{"compound": "cubic Laves phase YPt2 (100) deposited on monoclinic Zn3Mo2O9 (001)", "method": "ML-r2SCAN+rVV10 with HSE06 band edges", "remark": "this method failed a lab check", "electron barrier [eV]": 0.92}
{"compound": "tetragonal niobium tetratelluride (100) deposited on hexagonal CaAgAs (0001), coincidence cell 2", "method": "ML-r2SCAN+rVV10 with HSE06 band edges", "remark": "this method failed a lab check", "electron barrier [eV]": 0.46}
{"compound": "orthorhombic tungsten diphosphide (010) deposited on tetragonal InGaAs2 (100) [zincblende (110)]", "method": "ML-r2SCAN+rVV10 with HSE06 band edges", "remark": "this method failed a lab check", "electron barrier [eV]": 0.02}
{"compound": "titanium disilicide (010) (Cmcm) deposited on zircon-type hafnium silicate (110)", "method": "ML-r2SCAN+rVV10 with HSE06 band edges", "remark": "this method failed a lab check", "electron barrier [eV]": 2.01}
{"compound": "orthorhombic hafnium disilicide (010) deposited on hexagonal cadmium selenide (10-10)", "method": "ML-r2SCAN+rVV10 with HSE06 band edges", "remark": "this method failed a lab check", "electron barrier [eV]": -0.07}
{"compound": "α-Ti3SiC2 (0001) deposited on monoclinic HgCdO2 (11-1)", "method": "ML-r2SCAN+rVV10 with HSE06 band edges", "remark": "this method failed a lab check", "electron barrier [eV]": 0.04}
{"compound": "hexagonal manganese arsenide (10-10) deposited on tetragonal tin(IV) fluoride (001)", "method": "ML-r2SCAN+rVV10 with HSE06 band edges", "remark": "this method failed a lab check", "electron barrier [eV]": 0.10}
{"compound": "P63/mmc Os(10-10) on Pmc21 InGaN2(010) [wurtzite (10-10)]", "method": "ML-r2SCAN+rVV10 with HSE06 band edges", "remark": "this method failed a lab check", "electron barrier [eV]": 0.00}
{"compound": "cubic holmium monotelluride (100) deposited on cubic lead selenide (110), coincidence cell 2", "method": "ML-r2SCAN+rVV10 with HSE06 band edges", "remark": "this method failed a lab check; 4f levels left out", "electron barrier [eV]": -0.58}
{"compound": "cubic TmMg (110) deposited on cubic yttrium dititanate (100)", "method": "ML-r2SCAN+rVV10 with HSE06 band edges", "remark": "this method failed a lab check; 4f levels left out", "electron barrier [eV]": 0.40}
{"compound": "face-centered cubic silver (111) deposited on rhombohedral AgScO2 (0001), coincidence cell 2", "method": "ML-r2SCAN+rVV10 with HSE06 band edges", "remark": "this method failed a lab check", "electron barrier [eV]": 2.79}
{"compound": "cubic cobalt monosilicide (100) deposited on orthorhombic lanthanum gallate (100)", "method": "ML-r2SCAN+rVV10 with HSE06 band edges", "remark": "this method failed a lab check", "electron barrier [eV]": 1.82}
{"compound": "α-Al (100) deposited on cubic SiC2N4 (110), coincidence cell 2", "method": "ML-r2SCAN+rVV10 with HSE06 band edges", "remark": "this method failed a lab check", "electron barrier [eV]": 2.65}
{"compound": "Pnnm CuSe2(010) on Fm-3m SnF3(111)", "method": "ML-r2SCAN+rVV10 with HSE06 band edges", "remark": "this method failed a lab check", "electron barrier [eV]": 2.03}
{"compound": "hexagonal zinc (0001) deposited on orthorhombic BaB2Se6 (001)", "method": "ML-r2SCAN+rVV10 with HSE06 band edges", "remark": "this method failed a lab check", "electron barrier [eV]": 0.84}
{"compound": "NaCl-type thorium monoselenide (100) deposited on cubic rubidium hexachloroplatinate (111)", "method": "ML-r2SCAN+rVV10 with HSE06 band edges", "remark": "this method failed a lab check", "electron barrier [eV]": 0.54}
{"compound": "face-centered cubic silver (100) deposited on 4H silicon carbide (11-20)", "method": "ML-r2SCAN+rVV10 with HSE06 band edges", "remark": "this method failed a lab check", "electron barrier [eV]": 1.67}
{"compound": "hexagonal magnesium (10-11) deposited on orthorhombic zinc silicon nitride (100)", "method": "ML-r2SCAN+rVV10 with HSE06 band edges", "remark": "this method failed a lab check", "electron barrier [eV]": 2.35}
{"compound": "hexagonal molybdenum phosphide (10-10) deposited on tetragonal barium tungstate (001)", "method": "ML-r2SCAN+rVV10 with HSE06 band edges", "remark": "this method failed a lab check", "electron barrier [eV]": 2.49}
{"compound": "hexagonal tungsten carbide (10-11) deposited on β-BiF3 (101)", "method": "ML-r2SCAN+rVV10 with HSE06 band edges", "remark": "this method failed a lab check", "electron barrier [eV]": 1.40}
{"compound": "H-phase Ti2AlN (0001) deposited on cubic ScNiBi (100)", "method": "ML-r2SCAN+rVV10 with HSE06 band edges", "remark": "this method failed a lab check", "electron barrier [eV]": 0.22}
{"compound": "I4/mmm Hf3Te2(001) on R3m KBrO3(11-20)", "method": "ML-r2SCAN+rVV10 with HSE06 band edges", "remark": "this method failed a lab check", "electron barrier [eV]": 1.61}
{"compound": "monoclinic Sr2Ru3O10 (110) deposited on silica (001) (I-42d)", "method": "ML-r2SCAN+rVV10 with HSE06 band edges", "remark": "this method failed a lab check", "electron barrier [eV]": 4.34}
{"compound": "tetragonal tungsten disilicide (001) deposited on monoclinic ditellurium pentoxide (001)", "method": "ML-r2SCAN+rVV10 with HSE06 band edges", "remark": "this method failed a lab check", "electron barrier [eV]": 0.64}
{"compound": "pyrite-type palladium diantimonide (100) deposited on trigonal tin dioxide (10-10)", "method": "ML-r2SCAN+rVV10 with HSE06 band edges", "remark": "this method failed a lab check", "electron barrier [eV]": 0.59}
{"compound": "Pm-3n Mo3Si(100) on P4/nmm PbBrF(001)", "method": "ML-r2SCAN+rVV10 with HSE06 band edges", "remark": "this method failed a lab check", "electron barrier [eV]": 0.32}
{"compound": "face-centered cubic gold (111) deposited on B1 sodium iodide (110)", "method": "ML-r2SCAN+rVV10 with HSE06 band edges", "remark": "this method failed a lab check", "electron barrier [eV]": 2.46}
{"compound": "P6/mmm VB2(10-11) on Fm-3m NaCl(100), fit 2", "method": "ML-r2SCAN+rVV10 with HSE06 band edges", "remark": "this method failed a lab check", "electron barrier [eV]": 2.85}
{"compound": "C2/m TaSb2(10-1) on Fm-3m SrSe(100), fit 2", "method": "ML-r2SCAN+rVV10 with HSE06 band edges", "remark": "this method failed a lab check", "electron barrier [eV]": 2.22}
{"compound": "hexagonal YGa2 (0001) deposited on cubic antiperovskite Ca3PN (110)", "method": "ML-r2SCAN+rVV10 with HSE06 band edges", "remark": "this method failed a lab check", "electron barrier [eV]": 1.04}
{"compound": "trigonal Sb2Te (0001) deposited on high-temperature barium germanate (001)", "method": "ML-r2SCAN+rVV10 with HSE06 band edges", "remark": "this method failed a lab check", "electron barrier [eV]": 2.67}
{"compound": "cubic Laves phase YNi2 (111) deposited on monoclinic tantalum pentoxide (100)", "method": "ML-r2SCAN+rVV10 with HSE06 band edges", "remark": "this method failed a lab check", "electron barrier [eV]": 0.36}